These calculated values have been blurred a little, so none is exact

hexagonal La2O3, Si_La-O_i pair / approximate HSE06 (remark: the host may rearrange around Si_La–O_i(-3)) / charge-conserving binding energy for Si_La(-1) + O_i(-2) → Si_La–O_i(-3): 0.09 eV
InGaZnO4 (space group P2/m), N on O's site next to a vacancy of In, an ordered alloy / approximate HSE06 (remark: N_O–v_In(+2) may not be converged) / binding energy (Fermi level at mid-gap): 4.18 eV